Read every value below as a machine-learned estimate of what the stated method would give, not as a calculation or measurement. Some random noise has been added.

If ML-predicted r2SCAN is used for a layer of Ba(110) on a substrate of MgO(001) (rock salt structure) with 4.7 Al atoms per square nanometre sandwiched between them (remark: not checked against measurements), the resulting relaxed separation work (lower of the values for leaving the impurity on the film or on the substrate) is 0.10 J/m2.
The pair binding strength (energy by which the neutral pair lies below its separate neutral constituents) for a single Si atom replacing As adjacent to a single S interstitial in AlAs, according to ML-predicted HSE06, is 1.2 eV.
The ML-predicted r2SCAN relaxed interfacial work of separation for In(101) on 4H-type SiC(11-20) with 4.7 O atoms per square nanometre trapped beneath the film (remark: not checked against measurements) is 2.57 J/m².
When Hf on the Te sublattice in the first coordination shell of a single Zr adatom in monolayer MoTe2 is treated with ML-predicted HSE06, the pairing energy (isolated neutral defects minus neutral pair, positive if bound) is 1.01 eV.
If ML-predicted r2SCAN+rVV10 is used for the TiAl(101)-on-polar orthorhombic hafnia-type HfO2(110) interface carrying Al at 2.7 atoms per nm² (remark: this method failed a lab check: a work of adhesion's change between two substrates), the resulting work of separation is about 1.67 J/m2.
For the binding energy (separated minus paired, all defects neutral) for the 1NN complex of one Se atom in place of a host S atom with one Sc atom adsorbed on the sheet in monolayer WS2, the ML-predicted HSE06 value is 0.9 eV.
Q: What is the ML-predicted r2SCAN relaxed work of adhesion for W(110) on V-ended A15-type V3Si(001) with O at an areal density of 9.2 nm^-2 where the two meet (remark: not checked against measurements)? A: 2.1 J/m².
Note on the interface between Ag(111) and rutile-type TiO2(110) containing O at a dose of 9.6e14 cm^-2 (remark: this method failed a lab check: a work of adhesion's change between two substrates): separation energy per unit area (after relaxation, impurity kept on the side that minimizes the energy) with ML-predicted r2SCAN+rVV10 is about 0.8 J/m2.
The minimum segregation energy (interface minus semiconductor interior, at the most favourable site) for the Sc interstitial at the Si(001) face beneath a layer of W (bcc) (remark: an idealized interface), according to ML-predicted r2SCAN, is -2.5 eV.
